Machine-learning estimates, not calculations

Q: What does estimated HSE06 give for a Ge monovacancy complexed with an interstitial Cu atom (V_Ge–Cuᵢ) in zinc-blende SiGe (an ordered alloy)?
A: The binding energy Eb (positive if bound) for V_Ge (q = -3) + Cuᵢ (q = +1) -> (V_Ge-Cuᵢ) (q = -2) is 2.32 eV.

Q: What does ML-HSE06 give for a Zn monovacancy complexed with an interstitial K atom (V_Zn–Kᵢ) in wurtzite zinc(II) oxide?
A: The binding energy Eb (positive if bound) for V_Zn (q = 0) + Kᵢ (q = +1) -> (V_Zn-Kᵢ) (q = +1) is 1.27 eV.

Task: estimate the ML-HSE06 result for C at the O position complexed with a Si monovacancy (C_O–V_Si) in α-quartz silicon dioxide.
Answer: binding energy Eb (positive if bound) for neutral pair from neutral constituents 6.77 eV

Task: estimate the surrogate HSE06 result for an interstitial Ni atom complexed with an interstitial vanadium atom in rutile titania.
Answer: binding energy Eb (positive if bound) for Niᵢ (q = +2) + vanadiumᵢ (q = +3) -> (Niᵢ-vanadiumᵢ) (q = +5) -0.06 eV